Estimates from a network trained on simulations for real and hypothetical materials (not first-principles results).

ML-r²SCAN predicts that PdCdF<sub>4</sub> (space group I4/mcm) (temperature: 300) has an isotope-pure κ<sub>ph</sub> at T = 300 K, averaged over directions (BTE, r2SCAN) of 4.0 W/(m K).
ML-r²SCAN gives GdSc2N3 (space group C2/m) (at 300 K) a κ<sub>L</sub> (isotopically pure) of 8.6 W/(m K).
ML-r²SCAN gives Gd<sub>3</sub>La<sub>13</sub>O<sub>24</sub> (space group P1) (at 300 K) a κ<sub>L</sub> (isotopically pure) of 5.2 W/(m K).
ML-r²SCAN+rVV10 predicts that Ba<sub>3</sub>KSbTe<sub>2</sub> (space group Cc) (at 300 K) has a κ<sub>L</sub> (isotopically pure) of 1.10 W/(m K).
ML-r²SCAN gives Ni<sub>3</sub>CaAs<sub>4</sub>O<sub>10</sub> (space group P2<sub>1</sub>/m) (temperature: 300) an isotope-pure κ<sub>ph</sub> at T = 300 K, averaged over directions (BTE, r2SCAN) of 2.49 W/(m K).
ML-r²SCAN+U gives CrO<sub>5</sub>P (space group P4/n) (at 300 K) a κ<sub>L</sub> (isotopically pure) of 10.1 W/(m K).
ML-r²SCAN gives double perovskite NbInCa<sub>2</sub>O<sub>6</sub> an isotope-pure κ<sub>ph</sub> at T = 300 K, averaged over directions (BTE, r2SCAN) of 4.5 W/(m K).
ML-r²SCAN+rVV10 predicts that RbAs (space group P2<sub>1</sub>2<sub>1</sub>2<sub>1</sub>) (at 300 K) has a κ<sub>L</sub> (isotopically pure) of 0.54 W/(m K).
ML-r²SCAN+rVV10 predicts that hexagonal Dy3CuSiP12S16 (space group P63) (temperature: 300) has an isotope-pure κ<sub>ph</sub> at T = 300 K, averaged over directions (BTE, r2SCAN) of 0.76 W/(m K).
ML-r²SCAN+rVV10 gives VLiRb<sub>2</sub>S<sub>4</sub> (space group P2<sub>1</sub>2<sub>1</sub>2<sub>1</sub>) (at 300 K) a κ<sub>L</sub> (isotopically pure) of 0.48 W/(m K).
ML-r²SCAN gives Be<sub>8</sub>MgSi<sub>9</sub>Sb<sub>2</sub>P<sub>16</sub> (space group Pna2<sub>1</sub>) (at 300 K) a κ<sub>L</sub> (isotopically pure) of 38 W/(m K).
ML-r²SCAN gives Y2GaSbO7 (space group Cmcm) (temperature: 300) an isotope-pure κ<sub>ph</sub> at T = 300 K, averaged over directions (BTE, r2SCAN) of 5.1 W/(m K).